Estimates, from a fitted model

compound | ML-estimated optical refractive index
SnS0.19Se0.81 (Pnma): 4.32
Gd4Nb2O11: 2.12
Cs2TcAgSnF11: 1.52
K0.9Rb0.1LiS: 1.88
MgCuO2: 2.42
YSi2HO6: 1.66
Li0.9Fe1.1OHSe: 2.19
B0.7Te0.3: 2.95